Rough figures, taken from calculations and perturbed at random

compound, space group, case, functional, remark, result
polar orthorhombic HfO2, -, Mg on the Hf sublattice next to one Mg atom in place of a host Hf atom, approximate HSE06, Mg_Hf–Mg_Hf(-4) may not be converged, E(-2/-4) − E_VBM 1.92 eV
monoclinic ZrO2, P21/c, Si at a site normally held by Zr with N substituting for O as its nearest neighbour, approximate HSE06, the host may rearrange around N_O–Si_Zr(+7); N_O–Si_Zr(+7) may not be converged; N_O–Si_Zr(+5) can rearrange into a lower defect; N_O–Si_Zr(+5) may not be converged, transition level above valence band (+7/+5) 0.51 eV